ZnFeW$_2$O$_6$ (C2/c) / ML-r2SCAN+U / shear modulus: 48.5 GPa
Li$_8$P$_2$Se(0 1 0) slab (Immm) / ML-r2SCAN / ionization energy: 3.64 eV
Ta$_4$NbRu(0 4 1) slab (Cmmm) / ML-RPBE / adsorption energy of H by RPBE: -0.82 eV
PbMoO$_4$ (P2$_1$/c) / ML-r2SCAN / electronic permittivity by r2SCAN: 4.51
BaAgScSe$_3$ (Cmcm) / ML-r2SCAN / mean electron effective mass: 0.88 m_e
Li$_{23}$Fe$_{16}$O$_{39}$ (C2) / ML-HSE06 / predicted band gap: 1.45 eV
In$_2$S$_3$(0 0 1) slab (I4$_1$/amd) / ML-r2SCAN / ionization energy: 6.17 eV
Cs$_2$K$_4$MgZnO$_5$ (Cc) / ML-r2SCAN / hole mass: 13.7 m_e
CaTb$_2$YMg$_{17}$Fe (P4/mmm) / ML-r2SCAN / formation energy: -0.03 eV/atom
Ta5Nb4Ni6Ru3 (Pmm2) / ML-r2SCAN / predicted band gap: 0.00 eV
ZrCrGaRu$_2$O$_9$(1 0 0) slab (C2/c), from the bulk band edges / ML-HSE06 / ionization energy: 6.33 eV
Zn2InO2(AsO4) (C2/c) / ML-r2SCAN / hole mass: 3.5 m_e
ScAu on a H-terminated diamond(100) substrate / ML-r2SCAN / interface energy: 1.27 J/m²
Ca2La2B15 (R-3m), B migration by the vacancy mechanism, path: the easiest / ML-r2SCAN on a learned potential's paths / migration barrier: 1.43 eV
Ta$_2$O$_5$–TiO$_2$–Nb$_2$O$_5$ glass (50.8 mol% Ta$_2$O$_5$, 43.8 mol% TiO$_2$, 5.5 mol% Nb$_2$O$_5$) / ML-r2SCAN (remark: a learned potential made the glass) / static dielectric constant: 21.8
SrAg$_5$Ge$_2$ (Immm) / ML-r2SCAN / plasma frequency: 4.76 eV
amorphous SiO$_2$–HfO$_2$ dielectric stack incorporating a layer of W–P–O with cation fractions of 75% W and 25% P / ML-r2SCAN (remark: a learned potential made the glass; this method failed a lab check; the HfO2 is largely crystalline) / threshold shift: -0.269 V
Nb$_3$Sr/a-ZrO$_2$ / ML-r2SCAN (remark: a learned potential made the glass; this method failed a lab check) / effective work function: 3.53 eV
W$_{0.85}$B$_{0.15}$O$_{1.88}$N$_{0.59}$ glass / ML-r2SCAN+rVV10 (remark: a learned potential made the glass) / Young's modulus: 67 GPa
Y$_4$Si$_2$O$_7$S$_3$ (I4$_1$/amd), Zr atom occupying an Y lattice site (ZrY) / ML-r2SCAN with HSE06 band edges (remark: further charges may be stable) / transition level above valence band (+1/0): 2.66 eV
Bi$_2$O$_3$–Al$_2$O$_3$–SnO$_2$ glass (30.7 mol% Bi$_2$O$_3$, 26.8 mol% Al$_2$O$_3$, 42.5 mol% SnO$_2$) / ML-r2SCAN+rVV10 (remark: a learned potential made the glass) / Young's modulus: 86 GPa
Zn$_2$Al$_4$ZrSiN$_8$ (Pm) / ML-r2SCAN / shear modulus: 101 GPa
Ta$_2$O$_5$–Al$_2$O$_3$ glass (62 mol% Ta$_2$O$_5$, 38 mol% Al$_2$O$_3$) / ML-r2SCAN with HSE06's shift (remark: a learned potential made the glass; this method failed a lab check) / predicted Tauc gap: 4.84 eV
Y$_{10}$Ta$_3$Fe$_3$Si$_{10}$ (P6mm) / ML-r2SCAN, quasi-harmonic to first order / mean linear thermal expansion at 300 K by r2SCAN: 8.6 10⁻⁶/K
Cu$_3$NiAg$_{14}$Sn$_2$B$_3$ (P321) / ML-r2SCAN+rVV10 / predicted band gap: 0.00 eV
Ni18H12CoN2S2 (P21/c) / ML-HSE06 / predicted band gap: 0.00 eV
LiSr$_3$NH$_4$ (I4/mcm), H-on-Li antisite (HLi), in the growth that favours it most / ML-r2SCAN with HSE06 band edges (remark: further charges may be stable) / formation energy with Fermi level in mid gap: 0.50 eV
Ti$_{11}$Cu$_5$Ni$_4$ (P$\bar{4}$m2), neutral Ti-site vacancy (VTi), Ti-rich / ML-r2SCAN / formation energy: 1.32 eV
Ag₂CeTl₂Se₄ (C2/m), (201) surface plane, from the bulk band edges / ML-HSE06 / ionization energy: 5.29 eV
Zr4Ga2C3 (P63/mmc) / ML-r2SCAN / bulk modulus: 151 GPa
Mn$_3$GeC(1 1 2) slab (I4/mcm) / ML-r2SCAN / work function: 4.40 eV
K$_2$Ca$_6$Si$_4$O$_{15}$ (P2/c), P atom occupying a Si lattice site (PSi) / ML-HSE06 (remark: further charges may be stable) / transition level above valence band (+1/0): 5.31 eV